Learned estimates of DFT results for known or invented materials:

Calculations on rhombohedral GaSb(CaO3)2 [#148] (evaluated at temperature T = 300 K) with ML-r2SCAN meta-GGA yield a 90% quantile of the κL-weighted phonon frequency distribution of 335 cm⁻¹.

With ML-r2SCAN meta-GGA, we obtain for tetragonal NiRhPd2 [#123] a reflectivity for light of wavelength 550 nm of 72.2 %.

With ML-r2SCAN meta-GGA, we obtain for monoclinic Mg7Zn2Al2 [#12] a lowest principal unscreened plasma frequency of 5.68 eV.

Calculations on rhombohedral CaCo2(TeO4)2 [#148] with ML-r²SCAN+U and HSE06 yield a sub-bandgap reflectance of 0.102.

With ML-r2SCAN meta-GGA, we obtain for monoclinic Mn2Cr18Ga3Mo [#8] a degree of spin polarisation at the Fermi energy of 1 %.

With ML-DD-r²SCANH with spin-orbit coupling, we obtain for monoclinic AgAl3P2Se2 [#4] an excess of the smallest direct bandgap over the fundamental bandgap at the DD-r2SCANH level of 0.008 eV.

Calculations on tetragonal AlNb2Co2 [#127] with ML-r2SCAN meta-GGA yield an interband imaginary permittivity ε″ at 3 eV of 24.4.

Calculations on Sr2Zr7O16 [Cmmm] (at 300 K) with ML-r2SCAN meta-GGA yield a phonon thermal conductivity parallel to c of 5.3 W/m·K.